Estimates for ideal, clean interfaces

| formula | theory | remark | interface separation energy [J/m²] |
|---|---|---|---|
| Fm-3m HoTe(100) on Fm-3m AgBr(100) | ML-predicted r2SCAN+rVV10 | this method failed a lab check: work of separation | 0.8 |
| P63/mcm Y5Si3(0001) on P63/mmc Zr(0001) | ML-predicted r2SCAN+rVV10 | - | 2.86 |